These calculated values have been blurred a little, so none is exact

{"compound": "HfO2", "space_group": "Pca21", "system": "C substituting for O adjacent to Mg occupying one Hf site", "method": "approximate HSE06", "position of the +1/-1 level above the VBM [eV]": 3.6}